Surrogate-model predictions

According to estimated r²SCAN+rVV10, P63/mmc Lu(0001) on P-3m1 Pd3P2S8(0001) (remark: this method failed a lab check: work of separation) has a work per unit area to separate the interface into two free surfaces of 3.3 J m⁻². According to estimated r²SCAN+rVV10, the orthorhombic Nb₂B₃(010)/hexagonal LiPd(0001) interface has a work per unit area to separate the interface into two free surfaces of 3.91 J m⁻². According to estimated r²SCAN+rVV10, the trigonal CaSb₂O₆(10-12)/tetragonal ZrO₂(001) interface has a work per unit area to separate the interface into two free surfaces of 1.75 J m⁻². According to estimated r²SCAN+rVV10, the tetragonal CaGeN₂(110)/rhombohedral Sb₂Te₃(0001) interface has a work per unit area to separate the interface into two free surfaces of 0.39 J m⁻². At the estimated r²SCAN+rVV10 level, the cubic Al(111)/tetragonal In(001) interface shows a work per unit area to separate the interface into two free surfaces of 1.17 J m⁻². According to estimated r²SCAN+rVV10, P63mc PbI2(0001) [4H polytype] on R-3 NiTiO3(0001) has a work per unit area to separate the interface into two free surfaces of 0.4 J m⁻². At the estimated r²SCAN+rVV10 level, the trigonal MgBe₂N₂(10-11)/monoclinic SrAl₄O₇(100) interface shows a work per unit area to separate the interface into two free surfaces of 0.74 J m⁻². According to estimated r²SCAN+rVV10, the orthorhombic V₂B₃(010)/tetragonal RuO₂(110) interface has a work per unit area to separate the interface into two free surfaces of 5.17 J m⁻². At the estimated r²SCAN+rVV10 level, the hexagonal Cr₂AlC(0001)/monoclinic ZrTe₃(001) interface shows a work per unit area to separate the interface into two free surfaces of 1.92 J m⁻². According to estimated r²SCAN+rVV10, the cubic HfIr₃(100)/tetragonal Ag₂ZnSnS₄(001) interface (remark: this method failed a lab check: work of separation) has a work per unit area to separate the interface into two free surfaces of 2.58 J m⁻². At the estimated r²SCAN+rVV10 level, the trigonal Ge₂Sb₂Te₅(0001)/trigonal MgO₂H₂(0001) interface shows a work per unit area to separate the interface into two free surfaces of 0.22 J m⁻². According to estimated r²SCAN+rVV10, the monoclinic As₂Te₃(201)/rhombohedral SbI₃(10-11) interface has a work per unit area to separate the interface into two free surfaces of 0.19 J m⁻². According to estimated r²SCAN+rVV10, the tetragonal Pa(101)/tetragonal Cu₂ZnGeS₄(103) interface (remark: this method failed a lab check: work of separation) has a work per unit area to separate the interface into two free surfaces of 3.61 J m⁻². At the estimated r²SCAN+rVV10 level, the rhombohedral CuGaO₂(01-12)/TiO₂(101) [I4₁/amd] interface shows a work per unit area to separate the interface into two free surfaces of 0.63 J m⁻². According to estimated r²SCAN+rVV10, the monoclinic MoO₂(10-1)/tetragonal Ba₂ZnN₂(110) interface (remark: this method failed a lab check: work of separation) has a work per unit area to separate the interface into two free surfaces of 1.16 J m⁻². At the estimated r²SCAN+rVV10 level, the cubic Rh(110)/cubic Pd(111) interface shows a work per unit area to separate the interface into two free surfaces of 3.93 J m⁻².